Formula	Method	Interfacial energy [J/m²]
WGe2–CdZnTe2(110) interface	ML-r²SCAN	1.34